Properties predicted by machine learning for possibly hypothetical materials.

[ML-r²SCAN] Co₄FeAlCa₂Sr₃ [P3m1], (213̄1) facet: electron work function = 2.74 eV